Learned estimates of DFT results for real and hypothetical materials:

[ML-r²SCAN+rVV10] Rb2Se3 (Cmc21), Rb and Se on each other's sites, charge: 0: energy to exchange two nearby atoms = 2.51 eV